tetragonal BiCaTe (P4/nmm); ML-r2SCAN+rVV10; plasma frequency 5.33 eV
RbMnP3O9 (Pnma); ML-r²SCAN; electronic part of the relative permittivity (ε_el) 2.45
tetragonal Ti2Ni2GaP (I-42d); ML-HSE; predicted band gap 0.82 eV
orthorhombic SrPt (Pnma), (0 1 0) face; ML-RPBE; RPBE adsorption energy of OH -1.10 eV
Sr0.5Pb0.5HfO3/BaSn0.5Ge0.5O3, (001) orientation, at the in-plane lattice constant of SrZr0.25Hf0.75O3; an ML model of a dielectric-dependent hybrid + spin-orbit coupling (remark: this method failed a lab check); barrier height for holes going from Sr0.5Pb0.5HfO3 to BaSn0.5Ge0.5O3 0.86 eV
P-3m1 TiSe2(0001) on Fm-3m SrO(100); ML-r2SCAN+rVV10 with HSE06 band edges (remark: this method failed a lab check); φ_Bn 3.92 eV
Zr2Rh on 3C-SiC(001); ML-r2SCAN with HSE06 band edges (remark: this method failed a lab check); φ_Bn 0.42 eV
Ba0.5Ca0.5ZrO3/barium zirconate, (001) orientation, at the in-plane lattice constant of NdScO3; an ML model of a dielectric-dependent hybrid + spin-orbit coupling (remark: this method failed a lab check); barrier height for electrons going from Ba0.5Ca0.5ZrO3 to BaZrO3 -0.29 eV
rhombohedral NaCaVNiF8 (R3); ML-r2SCAN+U and HSE06; ε(0) 6.39
Hf2Cu on 6H-SiC(0001); ML-r²SCAN; interface energy E_int 0.99 J m⁻²
tetragonal Er2Sn2O5S2 (I4/mmm), O_S center; ML-r2SCAN with HSE06 band edges (remark: further charges may be stable; 4f levels left out); donor level (+1/0) above E_v 0.18 eV
cubic LiBa2TcO6 (Fm-3m), F_O center; ML-r2SCAN with HSE06 band edges (remark: further charges may be stable); acceptor level (0/-1) above E_v 2.61 eV